formula & symmetry & case & functional & remark & result \\
\hline
AgMg$_{2}$GaSe$_{4}$ & Cm & silver self-interstitial (Ag$_{i}$) & an ML model of the study of a defect (r2SCAN+rVV10, against HSE06's band edges) & further charges may be stable & defect's formation energy in mid-gap, under the growth that favours it 0.6 eV \\
calcium oxide & Fm-3m & oxygen-site sulfur (S$_{O}$), in the growth limit that most favours this defect & ML-r2SCAN with HSE06 band edges & further charges may be stable & formation energy with Fermi level in mid gap 2.0 eV \\
AgCd2AlS4 & I-42m & Al on Cd's site, in the growth that favours it most & ML-r2SCAN with HSE06 band edges & further charges may be stable & formation energy with Fermi level in mid gap 0.1 eV \\
Li$_{3}$Ca$_{3}$In$_{2}$P$_{7}$ & Cc & indium antisite on the phosphorus site (In$_{P}$), in the growth limit that most favours this defect & ML-r2SCAN with HSE06 band edges & further charges may be stable & formation energy with Fermi level in mid gap 1.8 eV \\
Mg(HF)(AsF$_{6}$)$_{2}$ & P2$_{1}$/c & hydrogen monovacancy (V$_{H}$), in the growth limit that most favours this defect & ML-r2SCAN with HSE06 band edges & further charges may be stable & formation energy with Fermi level in mid gap 1.0 eV \\
MgTa$_{2}$Ir$_{3}$Sb$_{3}$ & Cc & antimony-site oxygen (O$_{Sb}$), in the growth limit that most favours this defect & ML-r2SCAN with HSE06 band edges & further charges may be stable & formation energy with Fermi level in mid gap 5.6 eV \\
Be$_{2}$Si$_{2}$As$_{3}$P & C2 & beryllium-site copper (Cu$_{Be}$), in the growth limit that most favours this defect & ML-r2SCAN with HSE06 band edges & further charges may be stable & formation energy with Fermi level in mid gap 0.5 eV \\
silicon dicarbodiimide & Pn-3m & iron interstitial (Fe$_{i}$) & an ML model of the study of a defect (r2SCAN, against HSE06's band edges) & further charges may be stable & defect's formation energy in mid-gap, under the growth that favours it 3.4 eV \\